Properties predicted by machine learning for possibly hypothetical materials:

When the (01-11) face of LaMo(PO4)2 (space group P-3m1, #164) is calculated with ML-r2SCAN+U+rVV10, the direction-averaged surface stress (tensile positive) is 0.94 N/m. We ran ML-r2SCAN+rVV10 on the (101) face of BaCdPF (space group P4/nmm, #129) and found that its direction-averaged surface stress (tensile positive) is 0.41 N/m. We ran ML-DFT-r2SCAN on the (001) face of Li2YCd3 (space group C2/m, #12) and found that its direction-averaged surface stress (tensile positive) is 0.39 N/m. When the (01-12) face of Ca6MgIrPdRu5 (space group R-3m, #166) is calculated with ML-DFT-r2SCAN, the direction-averaged surface stress (tensile positive) is 1.15 N/m.